{"compound": "Rb14Zn30Au15", "space_group": "No. 123", "method": "ML-r²SCAN", "DOS at the Fermi level [per eV per atom]": 0.274}